Estimated by a model fitted to DFT

ML-predicted r2SCAN+rVV10 gives an Au(001)/Nb₂O₅(111) stack (remark: this method failed a lab check: a work of adhesion's change between two substrates) an ideal work of separation of 0.57 J m-2.
ML-predicted r2SCAN+rVV10 predicts that orthorhombic CaB₂O₄(001) with a cubic ScAl₃(110) overlayer (remark: this method failed a lab check: work of separation) has an ideal work of separation of 0.66 J m-2.
ML-predicted r2SCAN+rVV10 gives tetragonal CuGaSe₂(101) with a monoclinic AlWO₄(201̄) overlayer an ideal work of separation of 0.82 J m-2.
ML-predicted r2SCAN+rVV10 predicts that tetragonal HfO₂(001) with a hexagonal YB₂(101̄1) overlayer (remark: this method failed a lab check: work of separation) has an ideal work of separation of 1.9 J m-2.
ML-predicted r2SCAN+rVV10 predicts that tetragonal VNi₃(112) with a face-centered cubic Ni(100) overlayer has an ideal work of separation of 4.97 J m-2.
ML-predicted r2SCAN+rVV10 gives TiO₂(110) (P4₂/mnm) with a cubic Cu₃Au(110) overlayer (remark: this method failed a lab check: work of separation) an ideal work of separation of 1.06 J m-2.
ML-predicted r2SCAN+rVV10 predicts that orthorhombic YF₃(010) with a cubic YH₂(110) overlayer (remark: this method failed a lab check: work of separation) has an ideal work of separation of 0.97 J m-2.
ML-predicted r2SCAN+rVV10 gives P63/mmc Ti3Al(10-10) on P4/nmm BaHBr(001) (remark: this method failed a lab check: work of separation) an ideal work of separation of 0.94 J m-2.
ML-predicted r2SCAN+rVV10 predicts that tetragonal InBi(102) with an α-Pt₂Si(101) overlayer has an ideal work of separation of 1.45 J m-2.
ML-predicted r2SCAN+rVV10 predicts that cubic RbI(110) with a cubic SrF₂(110) overlayer has an ideal work of separation of 0.36 J m-2.
ML-predicted r2SCAN+rVV10 gives kagome CoSn(202̄1) with a tetragonal V₃B₂(110) overlayer an ideal work of separation of 4.3 J m-2.
ML-predicted r2SCAN+rVV10 predicts that R-3c Fe2O3(0001) on F-43m AlSb(111)A has an ideal work of separation of 2.03 J m-2.
ML-predicted r2SCAN+rVV10 predicts that β-Mg₂Si(110) with a cubic Laves phase PrPt₂(110) overlayer (remark: this method failed a lab check: work of separation) has an ideal work of separation of 2.48 J m-2.
ML-predicted r2SCAN+rVV10 predicts that cubic GaN(111)A with a wurtz-stannite AgCd₂GaS₄(110) overlayer has an ideal work of separation of 1.4 J m-2.
ML-predicted r2SCAN+rVV10 predicts that cubic KCl(100) with a CsCl-type YbIn(111) overlayer (remark: this method failed a lab check: work of separation) has an ideal work of separation of 0.43 J m-2.
ML-predicted r2SCAN+rVV10 predicts that cubic La(111) with a cubic FeRh(111) overlayer has an ideal work of separation of 3.22 J m-2.